# Machine-learning estimates for possibly hypothetical materials (not simulated directly)

- amorphous P13Ge4S57Te26: ML-r²SCAN+rVV10 (remark: a learned potential made the glass) ρ 3.35 g/cm³
- BaGeSb₂O₈ (space group C2/m, no. 12): ML-r²SCAN effective mass of a hole (m*h) 2.39 m0
- Cr2Te3 (space group Ia-3), Cr migration by the vacancy mechanism, charge: 3, path: the easiest: ML-HSE06 on a learned potential's paths migration energy 1.34 eV
- Ta3Sn on Si(001): ML-r²SCAN with HSE06 band edges (remark: this method failed a lab check) ΦBn 0.40 eV
- junction between PbTiO₃ and PbHf₀.₇₅Ti₀.₂₅O₃ on LaAl₀.₇₅Sc₀.₂₅O₃(001): an ML model of a dielectric-dependent hybrid with spin–orbit coupling (remark: this method failed a lab check) valence band offset (PbTiO₃ relative to PbHf₀.₇₅Ti₀.₂₅O₃) 0.17 eV
- Ga₄SiO₈ (space group C2/m, no. 12), As dopant on a Si site, in the growth that favours it most: ML-r²SCAN with HSE06 band edges (remark: further charges may be stable) defect formation enthalpy with the Fermi energy at midgap 0.36 eV
- Na₂HfP₂O₈ (space group P-3, no. 147): ML-r²SCAN compression modulus 54 GPa
- crystalline NbCr on amorphous HfO2 with 7 O/nm² between them: ML-r²SCAN (remark: a learned potential made the glass) unrelaxed interfacial separation energy per unit area 2.86 J m-2
- SnCdTl₂S₄ (space group I-42m, no. 121): ML-r²SCAN+rVV10 compression modulus 34.5 GPa
- monocalcium aluminate (space group Ia-3, no. 206), temperature: 300: ML-r²SCAN+rVV10 mean κ_lat at 300 K with no phonon–isotope scattering (r2SCAN phonon BTE) 6.2 W/(m K)
- Ni₇Tb₃B₂ (space group Pmmm, no. 47): ML-r²SCAN (remark: 4f levels left out) predicted energy band gap 0.00 eV
- PrMg(111) [Pm-3m]/HfO₂(111) [Fm-3m] interface: ML-r²SCAN+rVV10 with HSE06 band edges (remark: this method failed a lab check; 4f levels left out) ΦBn 0.89 eV
- ZnS0.0625Se0.9375/InAs on Ge(110): ML-HSE06 with spin–orbit coupling (remark: this method failed a lab check) conduction band offset (InAs relative to ZnS₀.₀₆₂₅Se₀.₉₃₇₅) -0.68 eV
- Nb₂Ta₄Ba₅CsO₁₈ (space group P-6m2, no. 187): ML-r²SCAN predicted energy band gap 0.00 eV
- Pm-3m MgAu(110) on Pm-3m RbCaF3(100): ML-r²SCAN+rVV10 (remark: this method failed a lab check) work per unit area to separate the interface into two free surfaces 0.75 J m-2
- ZrSr₂O₄ (space group P4₂/ncm, no. 138): ML-r²SCAN effective mass of electrons 0.68 m0